Machine-learning estimates, not calculations

According to ML-predicted r2SCAN+rVV10, P42/mnm TaO2(110) on R-3m PtTe(0001) has a separation work of 0.63 J/m^2.

At the ML-predicted r2SCAN+rVV10 level, rhombohedral PdCoO2(01-15) on a hexagonal CdSe(11-20) substrate (remark: this method failed a lab check: work of separation) shows a separation work of 1.33 J/m^2.

At the ML-predicted r2SCAN+rVV10 level, I-42d AgGaS2(101) on P3121 Se(10-10) shows a separation work of 0.38 J/m^2.

At the ML-predicted r2SCAN+rVV10 level, tetragonal TiGa3(001) on a rhombohedral PdCoO2(01-12) substrate shows a separation work of 2.89 J/m^2.

According to ML-predicted r2SCAN+rVV10, ζ-Fe2N-type W2C(101) on a tetragonal NbRu(101) substrate has a separation work of 4.97 J/m^2.

According to ML-predicted r2SCAN+rVV10, Fm-3m LaH2(110) on R-3m KErS2(0001) (remark: this method failed a lab check: work of separation) has a separation work of 0.56 J/m^2.

According to ML-predicted r2SCAN+rVV10, tetragonal Co2B(101) on a cubic SrF2(110) substrate (remark: this method failed a lab check: work of separation) has a separation work of 0.79 J/m^2.

According to ML-predicted r2SCAN+rVV10, Li(110) bonded to TaN-terminated Ta2N(11−21) (ε-Fe2N structure) (remark: this method has passed no lab check, and failed one on pairs that react) has an ideal work of separation (W_sep) of 2.24 J/m^2.